Estimates for ideal, clean interfaces

Q: What does ML-estimated r2SCAN+rVV10 give for Pm-3m YPd3(110) on Pnma LaGaO3(100) (remark: this method failed a lab check: work of separation)?
A: The separation work is 2.2 J m⁻².

Q: What does ML-estimated r2SCAN+rVV10 give for Ti(0001) on TiSi2(111) (C54 structure) (remark: this method has passed no lab check, and failed one on pairs that react)?
A: The ideal work of separation (W_sep) is 3.9 J m⁻².